However they are worded, all statements below give machine-learned estimates of the named method's results, not calculations or measurements. Some random noise has been added.

Our ML-HSE06 estimate of the pairwise binding energy for a single S atom replacing Si and interstitial Co in adjacent positions in the silicon lattice (remark: all defects neutral) is about 1.0 eV.
The ML-HSE06 value of the pair binding energy for an extra Hf atom between lattice sites and B substituting for Ge side by side in SiGe, ordered as zinc blende (the real alloy is random) (remark: all defects neutral) is about 1.8 eV.
Turning to interstitial Nb immediately neighbouring one Mo atom in an interstitial position in germanium, the ML-HSE06 binding energy (energy released when two neutral defects form a neutral pair) amounts to 1.56 eV.
The binding energy (neutral pair relative to its separate neutral parts, positive if bound) obtained with ML-HSE06 for B occupying one Si site and the Ba_Si substitutional defect on neighbouring sites in silicon is about 1.3 eV.
In the case of the first-neighbour pair formed by Ta at an interstitial site and F occupying one Si site in SiGe (remark: all defects neutral), the defect-pair binding energy from ML-HSE06 is 3.1 eV.
Within the ML-HSE06 approximation, the pairing energy (isolated neutral defects minus neutral pair, positive if bound) for SiGe, ordered as zinc blende (the real alloy is random) containing Ru occupying one Si site and the Mn-on-Ge substitution as nearest neighbours takes the value 1.13 eV.
The predicted pair stabilization energy (energy saved by combining two neutral defects into a neutral complex) for the nearest-neighbour pair of W at an interstitial site and Sr substituting for Si in SiGe, ordered as zinc blende (the real alloy is random), using ML-HSE06, is 2.18 eV.
For a complex of Ta substituting for Si and an interstitial S atom at nearest-neighbour separation in SiGe, ordered as zinc blende (the real alloy is random), ML-HSE06 gives the pairing energy (isolated neutral defects minus neutral pair, positive if bound) as about 2.21 eV.
Method: ML-HSE06; property: complex binding energy (sum of the two neutral formation energies minus that of the neutral pair); structure: Cu on the Si sublattice as a nearest neighbour of the Mn_Si substitutional defect in Si; value: 0.9 eV.
The ML-HSE06 result for the total binding energy (fully separated minus clustered, neutral charge states throughout) of the Sb2SnV cluster in silicon is 3.92 eV.
For the As-on-Ge substitution paired with an interstitial F atom at nearest-neighbour distance in SiGe, ordered as zinc blende (the real alloy is random), we find the ML-HSE06 binding energy (separated minus paired, all defects neutral) to be 1.93 eV.
